ML-r2SCAN+rVV10 with HSE06 band edges predicts that Cs on the Ce site (Cs_Ce) in Cs4CeY3Se8 (space group No. 166) (in the growth regime where the defect forms most readily) (remark: further charges may be stable) has a ΔH_f (E_F = E_VBM + E_g/2) of 1.38 eV. ML-r2SCAN with HSE06 band edges predicts that substitutional Zr on the Lu site (Zr_Lu) in LuTaO4 (space group No. 13) (in the growth regime where the defect forms most readily) (remark: further charges may be stable) has a ΔH_f (E_F = E_VBM + E_g/2) of -1.25 eV. ML-r2SCAN with HSE06 band edges gives substitutional Cl on the O site (Cl_O) in CaGa2O4 (space group No. 33) (in the growth regime where the defect forms most readily) (remark: further charges may be stable) a ΔH_f (E_F = E_VBM + E_g/2) of 0.45 eV. ML-r2SCAN with HSE06 band edges predicts that substitutional Be on the C site (Be_C) in KAl(CO3)2 (space group No. 4) (in the growth regime where the defect forms most readily) (remark: further charges may be stable) has a ΔH_f (E_F = E_VBM + E_g/2) of 1.56 eV. an ML model of the study of a defect (r2SCAN, against HSE06's band edges) predicts that substitutional Br on the S site (Br_S) in K2PdSi5S12 (space group No. 127) (remark: further charges may be stable) has a defect formation enthalpy at mid-gap E_F under the growth conditions most favourable to the defect of 1.48 eV. ML-r2SCAN+rVV10 with HSE06 band edges gives substitutional Sr on the Ag site (Sr_Ag) in Cs4Ag2AsP (space group No. 38) (in the growth regime where the defect forms most readily) (remark: further charges may be stable) a ΔH_f (E_F = E_VBM + E_g/2) of 1.70 eV. an ML model of the study of a defect (r2SCAN, against HSE06's band edges, with one trapped carrier's self-interaction removed) gives substitutional Li on the Zn site (Li_Zn) in Ba7SrZn7CrO16 (space group No. 1) (remark: further charges may be stable) a defect formation enthalpy at mid-gap E_F under the growth conditions most favourable to the defect of -0.37 eV. ML-r2SCAN+rVV10 with HSE06 band edges predicts that a Bi self-interstitial (Bi_i) in Cs3BiSe4 (space group No. 14) (in the growth regime where the defect forms most readily) (remark: further charges may be stable) has a ΔH_f (E_F = E_VBM + E_g/2) of 1.32 eV. ML-r2SCAN with HSE06 band edges gives Mg on Sc's site in Sc2Si2O7 (space group Fd-3m) (in the growth that favours it most) (remark: further charges may be stable) a ΔH_f (E_F = E_VBM + E_g/2) of -0.58 eV. ML-r2SCAN with HSE06 band edges gives substitutional Se on the P site (Se_P) in HgP2 (space group No. 96) (in the growth regime where the defect forms most readily) (remark: further charges may be stable) a ΔH_f (E_F = E_VBM + E_g/2) of 1.03 eV. ML-r2SCAN+rVV10 with HSE06 band edges predicts that Mg on the vanadium site (Mg_V) in Mg2V2O7 (space group No. 14) (in the growth regime where the defect forms most readily) (remark: further charges may be stable) has a ΔH_f (E_F = E_VBM + E_g/2) of 4.29 eV. an ML model of the study of a defect (r2SCAN, against HSE06's band edges, with one trapped carrier's self-interaction removed) predicts that interstitial H in LuVO3 (space group Pnma) (remark: further charges may be stable) has a defect formation enthalpy at mid-gap E_F under the growth conditions most favourable to the defect of 1.46 eV. ML-r2SCAN with HSE06 band edges predicts that the O vacancy (V_O) in Bi2ZnFeO6 (space group No. 146) (in the growth regime where the defect forms most readily) (remark: further charges may be stable) has a ΔH_f (E_F = E_VBM + E_g/2) of 0.55 eV. ML-r2SCAN with HSE06 band edges gives the Ga vacancy (V_Ga) in RuGa2 (space group No. 70) (in the growth regime where the defect forms most readily) (remark: further charges may be stable) a ΔH_f (E_F = E_VBM + E_g/2) of 0.09 eV. ML-r2SCAN with HSE06 band edges gives substitutional Co on the vanadium site (Co_V) in AlVO4 (space group No. 82) (in the growth regime where the defect forms most readily) (remark: further charges may be stable) a ΔH_f (E_F = E_VBM + E_g/2) of 2.96 eV. ML-r2SCAN with HSE06 band edges predicts that C on O's site in ZnTa2O6 (space group Pbcn) (in the growth that favours it most) (remark: further charges may be stable) has a ΔH_f (E_F = E_VBM + E_g/2) of 2.57 eV.